1. V2AlN in R3m: ML-r2SCAN DOS at E<sub>F</sub> 0.551 per eV per atom
2. Hf9ZrNbWN17 in P21212: ML-r2SCAN VB1–VB2 splitting 0.046 eV
3. La35YMo6O72 in P1, at 300 K: ML-r2SCAN % of heat-carrying phonon scattering from 4ph processes 5.56
4. BaCaHfZrO<sub>6</sub> in F-43m: ML-r2SCAN and HSE06 birefringence δ 0.000